Estimates for ideal, clean interfaces

Within ML-estimated r2SCAN+rVV10, TiN(001) deposited on rock salt-type KCl(110) (remark: this method failed a lab check: a work of adhesion's change between two substrates) is found to have an ideal work of separation of 0.4 J/m².
Within ML-estimated r2SCAN+rVV10, W(110) deposited on rock salt-type KBr(110) (remark: this method failed a lab check: a work of adhesion's change between two substrates) is found to have an ideal work of separation of 0.6 J/m².
Within ML-estimated r2SCAN+rVV10, orthorhombic Ag$_3$Sn(100) with a cubic YMg(110) overlayer is found to have an ideal work of separation of 2.2 J/m².
Li(110) deposited on B-terminated aluminium diboride-type HfB$_2$(0001) was studied in ML-estimated r2SCAN+rVV10 (remark: this method has passed no lab check, and failed one on pairs that react), where its ideal work of separation equals 4.3 J/m².
Within ML-estimated r2SCAN+rVV10, monoclinic MoO$_2$(100) with a cubic ScPt(110) overlayer is found to have an ideal work of separation of 2.7 J/m².
Pnnm CuSe2(010) on I4/mcm Ta5Ge3(110) was studied in ML-estimated r2SCAN+rVV10, where its ideal work of separation equals 3 J/m².
Within ML-estimated r2SCAN+rVV10, cubic GaP(100) with a GdFeO3-type SrRuO$_3$(010) overlayer (remark: this method failed a lab check: work of separation) is found to have an ideal work of separation of 2 J/m².
wurtzite-derived Mg$_2$PN$_3$(100) with a hexagonal Cr$_2$AlC(0001) overlayer was studied in ML-estimated r2SCAN+rVV10 (remark: this method failed a lab check: work of separation), where its ideal work of separation equals 1.6 J/m².